F6NiSi (P-31c, No. 163); ML-r2SCAN+U; conduction-band effective mass: 35 m_0
B3H9C6BrO (C2/c, No. 15); ML-r2SCAN+rVV10; conduction-band effective mass: 4.2 m_0
La3InS6 (P21212); ML-r2SCAN+rVV10, without spin-orbit coupling, over all directions; conduction-band effective mass: 0.60 m_0
Fe6Ge3Mg7O24 (C2, No. 5); ML-r2SCAN; conduction-band effective mass: 6.0 m_0
O2Sc (C2/m, No. 12); ML-r2SCAN; conduction-band effective mass: 1.67 m_0
BaMo4Nd2O16 (C2/c, No. 15); ML-r2SCAN; conduction-band effective mass: 6.7 m_0
C8H16O6S4Sn (C2/c, No. 15); ML-r2SCAN+rVV10; conduction-band effective mass: 3.9 m_0
Al2BaCa4H2O11Si (P2_1/c, No. 14); ML-r2SCAN; conduction-band effective mass: 0.55 m_0
As2CdCsGa (C2/m, No. 12); ML-r2SCAN+rVV10; conduction-band effective mass: 0.140 m_0
Hg3Mg2Pr3Rb3Se13Sn (P1, No. 1); ML-r2SCAN+rVV10; conduction-band effective mass: 0.44 m_0
TiGeAs6Pt3O25 (C2/c); ML-r2SCAN+rVV10; conduction-band effective mass: 2.12 m_0
Hf3Mg4V4InO16 (C2/m); ML-r2SCAN+U; conduction-band effective mass: 1.51 m_0
Mg3SbP (P4/nmm); ML-r2SCAN+rVV10; conduction-band effective mass: 0.30 m_0
Ag4Ba4LaNd3S4Te8 (P1, No. 1); ML-r2SCAN+rVV10; conduction-band effective mass: 0.64 m_0
Li2S6Sc2Ti (C2/m, No. 12); ML-r2SCAN; conduction-band effective mass: 1.21 m_0
Ga2LaPrSe4 (Pm, No. 6); ML-r2SCAN+rVV10; conduction-band effective mass: 0.50 m_0
HgNiO2 (C2/m, No. 12); ML-r2SCAN; conduction-band effective mass: 0.55 m_0
BaH2LuMgO4Sc (Imma, No. 74); ML-r2SCAN+rVV10; conduction-band effective mass: 1.05 m_0
Cs3RbNa4Br8 (R-3m); ML-r2SCAN+rVV10; conduction-band effective mass: 0.36 m_0
I11La6Pd (C2/m, No. 12); ML-r2SCAN+rVV10; conduction-band effective mass: 2.12 m_0
AgBaGdSSe2 (Cmcm, No. 63); ML-r2SCAN+rVV10; conduction-band effective mass: 0.71 m_0
Br2Ho3O8Pr3 (Cmcm, No. 63); ML-r2SCAN; conduction-band effective mass: 0.61 m_0
CaK2O4Ti (Amm2, No. 38); ML-r2SCAN; conduction-band effective mass: 0.88 m_0
AlGa14O24V (P1, No. 1); ML-r2SCAN; conduction-band effective mass: 0.34 m_0